crystal, space group, system, method, result
Co2Ir7, P-31m, (10-11) surface, ML-RPBE, E_ads of HCOO (RPBE) -0.96 eV
Sc2NiSn3, Fmmm, (115) surface, an ML model of the study of adsorption in HSE06 (starting from r2SCAN's structures), energy of adsorption of CO from the Heyd–Scuseria–Ernzerhof (HSE06) functional -1.72 eV
Rh-Sn compound RhSn3, Pm-3m, (111) facet, "ML-BEEF-vdW, on RPBE's structures", O adsorption energy (BEEF-vdW) 0.70 eV
Zr5Al2C3 (zirconium aluminum carbide), R-3m, (0001) facet, an ML model of the study of adsorption in HSE06+D4 (starting from r2SCAN's structures), adsorption energy of hydrogen from HSE06 with the D4 dispersion correction -1.69 eV